Estimated by a model fitted to DFT

* Fe(110) in contact with Sc-terminated aluminium diboride-type ScB₂(112̄1): ML-predicted r2SCAN+rVV10 (remark: this method has passed no lab check, and failed one on pairs that react) separation work 3.4 J m-2
* MgGeO₃(111̄) with an Al(100) overlayer: ML-predicted r2SCAN+rVV10 (remark: this method failed a lab check: work of separation) ideal work of separation (W_sep) 1.5 J m-2